# Properties predicted by machine learning (not first-principles results)

With an ML model of the study of adsorption in HSE06 (starting from r²SCAN's structures), we obtain for a (2-1-13) slab of rhombohedral ULa6S12 in #148 a HSE06 adsorption energy of CO of -0.3 eV.
Calculations on the Si(001)–ScNiSi interface with ML-r²SCAN with HSE06 band edges (remark: this method failed a lab check) yield an electron barrier height of 0.2 eV.
Calculations on the Si(001)–VPd2 interface with ML-r²SCAN with HSE06 band edges (remark: this method failed a lab check) yield an electron barrier height of 0.6 eV.
With ML-DFT (r2SCAN), we obtain for melt-quenched amorphous Sc2O3-HfO2-Nb2O5 (molar ratio 65.8:29.1:5.1) (remark: a learned potential made the glass) a static dielectric constant of 21.
With ML-r²SCAN+rVV10, we obtain for melt-quenched amorphous Ta2O5-ZrO2-HfO2 (molar ratio 72.4:13.8:13.8) (remark: a learned potential made the glass) a formation energy of -3.1 eV per atom.
With ML-DFT (r2SCAN), we obtain for melt-quenched amorphous B48Co47C5 (remark: a learned potential made the glass; the modulus is about 15% above a fully relaxed glass's) a Young's modulus of 227 GPa.
Calculations on melt-quenched amorphous SnO2-In2O3-GeO2 (molar ratio 62.9:25.8:11.3) with ML-DFT (r2SCAN) (remark: a learned potential made the glass) yield a static dielectric constant of 15.
With ML-DFT (r2SCAN), we obtain for the (101) surface of Li10Fe3Sn2Se4O6 in Imma (from the bulk band edges) a valence band maximum below the vacuum level of 3.5 eV.